Rough figures, taken from calculations and perturbed at random

diamond cubic Si (Fd-3m), Au on Si's site next to C on Si's site; approximate HSE06 (remark: at or just beyond a band edge in HSE06); charge-state transition level (−/2−) under the CBM: -0.53 eV
rutile SnO2 (P42/mnm), N on O's site next to interstitial H; approximate HSE06; E<sub>bind</sub> (N<sub>O</sub><sup>×</sup> + H<sub>i</sub><sup>•</sup> -> (N<sub>O</sub>–H<sub>i</sub>)<sup>•</sup>, positive means attraction): 0.05 eV
4H-SiC, complex formed by vanadium replacing Si and Sc replacing Si; approximate HSE06; charge-state transition level (+/0) referenced to the VBM: 0.02 eV
monoclinic ZrO<sub>2</sub> (P2<sub>1</sub>/c, #14), Ti–Si defect pair (Ti<sub>Zr</sub>–Si<sub>Zr</sub>); approximate HSE06 (remark: some electrons of Si_Zr–Ti_Zr(-3) may be the host's own; some electrons of Si_Zr(-2) may be the host's own); E<sub>bind</sub> (Si<sub>Zr</sub>′′ + Ti<sub>Zr</sub>′ -> (Si<sub>Zr</sub>–Ti<sub>Zr</sub>)′′′, positive means attraction): -0.03 eV
beta-Si<sub>3</sub>N<sub>4</sub>, Hf–C defect pair (Hf<sub>Si</sub>–C<sub>N</sub>); approximate HSE06; E<sub>bind</sub> (C<sub>N</sub><sup>×</sup> + Hf<sub>Si</sub><sup>×</sup> -> (C<sub>N</sub>–Hf<sub>Si</sub>)<sup>×</sup>, positive means attraction): -0.8 eV
zinc-blende GaP, vacancy–O defect pair (V<sub>Ga</sub>–O<sub>P</sub>); approximate HSE06 (remark: v_Ga can rearrange into a lower defect); E<sub>bind</sub> (n-type limit, E<sub>F</sub> = E<sub>c</sub>, positive means attraction): 0.82 eV
rutile GeO<sub>2</sub> (P4<sub>2</sub>/mnm, #136), migration of the S<sub>O</sub>–V<sub>O</sub> pair, 2+ charge state; approximate r2SCAN; migration barrier in the (0 0 1) plane: 2.46 eV
monoclinic HfO<sub>2</sub> (P2<sub>1</sub>/c, #14), Li in an interstitial position (Li<sub>i</sub>); approximate HSE06 (remark: some electrons of Li_i(-1) may be the host's own); charge-state transition level (+/−) referenced to the VBM: 5.73 eV
A-La<sub>2</sub>O<sub>3</sub>, vacancy–F defect pair (V<sub>O</sub>–F<sub>O</sub>); approximate HSE06; charge-state transition level (2−/3−) under the CBM: 0.44 eV
HfZrO4 (Pc), N on O's site next to Y on Hf's site, an ordered alloy; approximate HSE06; E<sub>bind</sub> (N<sub>O</sub>′ + Y<sub>Hf</sub>′ -> (N<sub>O</sub>–Y<sub>Hf</sub>)′′, positive means attraction): -0.32 eV
wurtzite ZnO (P6<sub>3</sub>mc, #186), diffusion of interstitial Ni, 2+ charge state, unpaired electrons: 2; approximate r2SCAN; migration barrier in the (0 0 1) plane: 0.75 eV
bixbyite Sc<sub>2</sub>O<sub>3</sub> (Ia-3, #206), diffusion of interstitial Al, 3+ charge state; approximate HSE06; migration barrier in all three dimensions: 1.66 eV
wurtzite AlN (P63mc), S on N's site next to Ti on Al's site; approximate HSE06; E<sub>bind</sub> (S<sub>N</sub><sup>•</sup> + Ti<sub>Al</sub><sup>×</sup> -> (S<sub>N</sub>–Ti<sub>Al</sub>)<sup>•</sup>, positive means attraction): 0.3 eV
corundum (Al<sub>2</sub>O<sub>3</sub>), Y–Hf defect pair (Y<sub>Al</sub>–Hf<sub>Al</sub>); approximate HSE06; charge-state transition level (0/−) referenced to the VBM: 7.47 eV
tetragonal SrTiO<sub>3</sub> (I4/mcm, #140), Na–Na defect pair (Na<sub>Sr</sub>–Na<sub>Sr</sub>); approximate HSE06 (remark: sensitive to the host's soft mode; the perfect host can distort, which the reference lacks; the host may rearrange around Na_Sr–Na_Sr(0)); E<sub>bind</sub> (Na<sub>Sr</sub>′ + Na<sub>Sr</sub>′ + 2 h⁺ -> (Na<sub>Sr</sub>–Na<sub>Sr</sub>)<sup>×</sup>, positive means attraction): 0.4 eV
diamond-cubic Ge (Fd-3m, #227), Sn–P defect pair (Sn<sub>Ge</sub>–P<sub>Ge</sub>); approximate HSE06; E<sub>bind</sub> (neutral pair from neutral constituents, positive means attraction): -0.22 eV